Properties predicted by machine learning for known or invented materials (not calculations)

orthorhombic Ca<sub>2</sub>Si(100)/cubic PbTe(100) by ML-r2SCAN+rVV10 with HSE06 band edges → VBM of Ca<sub>2</sub>Si relative to PbTe 0.65 eV